{"compound": "62.1ZrO2-24.8Ta2O5-13.1Nb2O5 glass (mol%)", "method": "ML-r2SCAN", "remark": "a learned potential made the glass", "total dielectric constant (electronic + ionic)": 21}
{"compound": "amorphous Bi58Nb26Hf16 oxide", "method": "ML-r2SCAN", "remark": "a learned potential made the glass", "total dielectric constant (electronic + ionic)": 27}
{"compound": "Fe92H8 glass (ρ = 2.167 g/cm³)", "method": "ML-r2SCAN", "remark": "a learned potential made the glass", "total dielectric constant (electronic + ionic)": 13}
{"compound": "La0.9Hf0.1O0.62N0.62 glass", "method": "ML-r2SCAN", "remark": "a learned potential made the glass", "total dielectric constant (electronic + ionic)": 28}
{"compound": "63TiO2-18.5Nb2O5-18.5B2O3 glass (mol%)", "method": "ML-r2SCAN", "remark": "a learned potential made the glass", "total dielectric constant (electronic + ionic)": 19}
{"compound": "86HfO2-14GeO2 glass (mol%)", "method": "ML-r2SCAN", "remark": "a learned potential made the glass", "total dielectric constant (electronic + ionic)": 17}
{"compound": "Si0.87B0.13O1.632N0.202 glass", "method": "ML-r2SCAN", "remark": "a learned potential made the glass", "total dielectric constant (electronic + ionic)": 4.1}
{"compound": "75GeO2-18SnO2-7HfO2 glass (mol%)", "method": "ML-r2SCAN", "remark": "a learned potential made the glass", "total dielectric constant (electronic + ionic)": 8}
{"compound": "Ge24Te68Se8 glass", "method": "ML-r2SCAN", "remark": "a learned potential made the glass", "total dielectric constant (electronic + ionic)": 25}
{"compound": "57.7Nb2O5-22.5La2O3-19.8SiO2 glass (mol%)", "method": "ML-r2SCAN", "remark": "a learned potential made the glass", "total dielectric constant (electronic + ionic)": 20}
{"compound": "Ge24S40Se36 glass", "method": "ML-r2SCAN", "remark": "a learned potential made the glass", "total dielectric constant (electronic + ionic)": 6.3}
{"compound": "amorphous Al42Ti32Sr26 oxide", "method": "ML-r2SCAN", "remark": "a learned potential made the glass", "total dielectric constant (electronic + ionic)": 13}
{"compound": "54.3SnO2-15.6K2O-20.8ZrO2-9.2SrO glass (mol%)", "method": "ML-r2SCAN", "remark": "a learned potential made the glass", "total dielectric constant (electronic + ionic)": 13}
{"compound": "90.7SrO-9.3Y2O3 glass (mol%)", "method": "ML-r2SCAN", "remark": "a learned potential made the glass", "total dielectric constant (electronic + ionic)": 14}
{"compound": "52.7Al2O3-47.3MgO glass (mol%)", "method": "ML-r2SCAN", "remark": "a learned potential made the glass", "total dielectric constant (electronic + ionic)": 9}
{"compound": "67.9WO3-23.5In2O3-8.6SnO2 glass (mol%)", "method": "ML-r2SCAN", "remark": "a learned potential made the glass", "total dielectric constant (electronic + ionic)": 12}
{"compound": "amorphous Al81La12Ba7 oxide", "method": "ML-r2SCAN", "remark": "a learned potential made the glass", "total dielectric constant (electronic + ionic)": 11}
{"compound": "amorphous Si73In17Mg6Bi4 oxide", "method": "ML-r2SCAN", "remark": "a learned potential made the glass", "total dielectric constant (electronic + ionic)": 6.0}
{"compound": "amorphous Ga31S30Ba14Si25", "method": "ML-r2SCAN", "remark": "a learned potential made the glass", "total dielectric constant (electronic + ionic)": 16}
{"compound": "amorphous As52Te42Ga6", "method": "ML-r2SCAN", "remark": "a learned potential made the glass", "total dielectric constant (electronic + ionic)": 23}
{"compound": "Ge31In6Te63 glass", "method": "ML-r2SCAN", "remark": "a learned potential made the glass", "total dielectric constant (electronic + ionic)": 28}
{"compound": "71HfO2-18.3La2O3-10.7SiO2 glass (mol%)", "method": "ML-r2SCAN", "remark": "a learned potential made the glass", "total dielectric constant (electronic + ionic)": 19}
{"compound": "42.2Al2O3-51.9TiO2-5.9Y2O3 glass (mol%)", "method": "ML-r2SCAN", "remark": "a learned potential made the glass", "total dielectric constant (electronic + ionic)": 15}
{"compound": "Si68N32 glass (ρ = 2.488 g/cm³)", "method": "ML-r2SCAN", "remark": "a learned potential made the glass", "total dielectric constant (electronic + ionic)": 13}